Estimates, from a fitted model

For each compound: ML-estimated bandgap [electron-volts]; ML-estimated average volume per atom [Å³]
AgAu0.28In0.72Se2, 0.80 24.9
Fe2Se0.85S0.15O6, 2.32 12.11
CdSiSb2, 0.99 29.2
RuS1.96O0.01 (Pa-3, No. 205), 1.37 14.58
Cd3In2S6, 2.49 24.3
Ag2BiBr5, 2.27 29.7
Mn0.14Zn0.86GeN2, 2.83 11.75
Ni2W3S8, 0.72 16.52
Mn2GeO0.4S3.6 (Pnma), 2.52 20.4
K2PrAgBr6 (Fm-3m, No. 225), 3.61 33.6
K4CdN2, 1.28 26.6
Ge0.9Sn0.1Sb6Te10 (R-3m, No. 166), 0.34 31.4
Ge0.11Sn0.89Bi6Te10, 0.18 33.2
Li6Zn3Ge3H4S14, 3.43 19.07
Cs2Cu(WO4)2, 2.57 17.33
Gd3Y2Ga2Br3O9, 4.74 16.30